Within ML-HSE06 with spin–orbit coupling, the GaAs1−xPx (x = 0.5625)/InxAl1−xP (x = 0.0625) heterojunction on a (001) GaAs substrate (remark: this method failed a lab check) is found to have a conduction band offset ΔE_c (positive if lower in GaAs0.4375P0.5625) of -0.51 eV.
Within ML-r²SCAN with HSE06 band edges, PdGa5 on β-Ga2O3 (100) (remark: this method failed a lab check) is found to have a barrier height Φ_Bn of 0.41 eV.
Na (110) on a ZnWO4 (010) (wolframite type) substrate was studied in ML-r²SCAN+rVV10 (remark: this method failed a lab check), where its interface separation energy equals 0.86 J/m^2.
Within an ML model of a dielectric-dependent hybrid with spin–orbit coupling, the BaxCa1−xGeO3 (x = 0.5)/BaSnxGe1−xO3 (x = 0.5) heterojunction on a (001) Sr0.5Pb0.5TiO3 substrate (remark: this method failed a lab check) is found to have a conduction band offset ΔE_c (positive if lower in Ba0.5Ca0.5GeO3) of -0.17 eV.
Within ML-r²SCAN+rVV10 with HSE06 band edges, a film of MoC (11-20) on TiNiSn (100) (remark: this method failed a lab check) is found to have a barrier height Φ_Bn of 0.11 eV.
ZnGeSeO6 (No. 60) was studied in ML-HSE06, where its ΔE_f equals -1.11 eV atom⁻¹.
Within ML-RPBE, the (112) surface of YZn2Ga2 (I4/mmm) is found to have a H adsorption energy (RPBE) of -0.02 eV.
Within ML-r²SCAN with HSE06 band edges, O on P's site in BeGeP2 (I-42d) (in the growth that favours it most) (remark: further charges may be stable) is found to have a formation energy for E_F in the middle of the band gap of 3.61 eV.
A neutral silicon vacancy in Hf3Ti21AlSi7 (No. 86) (Si-rich growth conditions) was studied in ML-r2SCAN, where its formation energy equals 4.16 eV.
Indium incorporated on the mercury sublattice in Ag2HgGeS4 (No. 31) was studied in ML-HSE06 (remark: further charges may be stable), where its transition level ε(+1/0) measured from the VBM equals 1.33 eV.
Within ML-r2SCAN, NaTlCaO3 (P21/m) is found to have an electron effective mass of 0.37 m_e.
Hf5Ti4N10 (P2/m) was studied in ML-r2SCAN (remark: without LO-TO splitting), where its highest optical phonon frequency at Γ equals 666 cm^-1.
Within ML-r2SCAN, amorphous Se52Nb37Pb11 oxide (remark: a learned potential made the glass) is found to have a static relative permittivity ε_r of 17.0.
MgGeP2 (101) on Rb2PbCl6 (111) was studied in ML-r²SCAN+rVV10 (remark: this method failed a lab check), where its work of separation per unit area equals 1.15 J/m^2.
the La0.5Bi0.5Al0.75Sc0.25O3/Ba0.5Ca0.5Sn0.75Ge0.25O3 heterojunction on a (001) SrTiO3 substrate was studied in an ML model of a dielectric-dependent hybrid with spin–orbit coupling (remark: this method failed a lab check), where its conduction band offset ΔE_c (positive if lower in La0.5Bi0.5Al0.75Sc0.25O3) equals -1.35 eV.
Within ML-r2SCAN, Cd-doped Al at 800 K is found to have a grain boundary segregation free energy of -0.37 eV.
Within ML-r2SCAN, amorphous As77Nb13W10 oxide (remark: a learned potential made the glass) is found to have a static relative permittivity ε_r of 11.3.
two-layer P2Se3 was studied in ML-r²SCAN+rVV10 (remark: this method failed a lab check), where its separation energy per unit area equals 0.267 J/m^2.
Within ML-r²SCAN+rVV10 with HSE06 band edges, a NaTlO2 (10-14)/KDyS2 (10-14) stack (remark: 4f levels left out) is found to have a valence band offset ΔE_v (positive if lower in KDyS2) of -1.21 eV.
Within ML-r2SCAN, amorphous Ti67Ca14Hf15Ba4 (remark: a learned potential made the glass) is found to have a density of 5.18 g/cm3.
a ScZr(20-23) slab (No. 187) was studied in ML-r2SCAN, where its surface energy equals 1.59 J/m^2.
Within ML-r²SCAN+rVV10, NaLiCdBr4 (No. 74) is found to have an electron effective mass of 0.39 m_e.
Within ML-r²SCAN+rVV10, Rh(001) on PdSi(111) (MnP structure) (remark: this method failed a lab check) is found to have an interface separation energy of 4.49 J/m^2.
the LaxBi1−xScO3 (x = 0.5)/BiAlO3 heterojunction on a (001) SrTiO3 substrate was studied in an ML model of a dielectric-dependent hybrid with spin–orbit coupling (remark: this method failed a lab check), where its conduction band offset ΔE_c (positive if lower in La0.5Bi0.5ScO3) equals -1.23 eV.
Within ML-r²SCAN+rVV10, Y9ScSe2S4N6 (No. 2) is found to have a ΔE_f of -2.22 eV atom⁻¹.
an Y4InN3(21-30) slab (No. 194) was studied in ML-r2SCAN, where its work function Φ equals 2.59 eV.
Within ML-HSE06, a ZnSnF6(11-23) slab (No. 148) (from the bulk band edges) is found to have an ionisation energy of 11.90 eV.
Within ML-r2SCAN, AlZrTa4 (No. 216) is found to have an unscreened plasma frequency of 3.61 eV.
Within an ML model of a dielectric-dependent hybrid with spin–orbit coupling, the β-Ga2O3/β-(AlxGa1−x)2O3 (x = 0.625) heterojunction on a (−201) β-Al1.25In0.25Ga0.5O3 substrate (remark: this method failed a lab check) is found to have a valence band offset ΔE_v (positive if lower in β-Al1.25Ga0.75O3) of 0.29 eV.
Within ML-HSE06 with spin–orbit coupling, the InxGa1−xAs (x = 0.0625)/In0.1875Al0.8125As0.5625P0.4375 heterojunction on a (001) Si0.28125Ge0.71875 substrate (remark: this method failed a lab check) is found to have a valence band offset ΔE_v (positive if lower in In0.1875Al0.8125As0.5625P0.4375) of 0.67 eV.
Within ML-r2SCAN, a dilute V impurity in Hf (No. 194) is found to have an E_sol relative to the pure solute element of 0.61 eV.
Within ML-r2SCAN, Zn8Si18O41(AlO3)2 (P1) is found to have an ε_∞ of 2.42.